crystal & space group & theory & real part of the dielectric function at 633 nm \\
\hline
Rh$_{5}$Pt & Cmmm & ML-r2SCAN meta-GGA & -34.8 \\
Ca2SbP & R3m & ML-r2SCAN meta-GGA & 9.3 \\
V$_{2}$Rh$_{3}$Ni$_{3}$ & Amm2 & ML-r2SCAN meta-GGA & -2.6 \\
Ti$_{2}$TaZn & P4/mmm & ML-r2SCAN meta-GGA & 1.6 \\
Sc$_{6}$MoSb$_{2}$ & P31m & ML-r2SCAN meta-GGA & 3.7 \\
MgZr$_{2}$Ni & R3m & ML-r2SCAN meta-GGA & -1.2 \\
NbZr$_{2}$Ni & Cmcm & ML-r2SCAN meta-GGA & -6.8 \\
NiAlB4 & Immm & ML-r2SCAN meta-GGA & 3.2 \\
IrAlGa$_{4}$ & Cmmm & ML-r2SCAN meta-GGA & 7.2 \\
Pd$_{3}$Se$_{2}$ & C2/c & ML-r2SCAN meta-GGA & -6.3 \\
AgTe$_{2}$ & C2/m & ML-r²SCAN+rVV10 & -5.9 \\
Hf$_{3}$Al$_{2}$Ge$_{3}$ & Cmc2$_{1}$ & ML-r2SCAN meta-GGA & 6.1 \\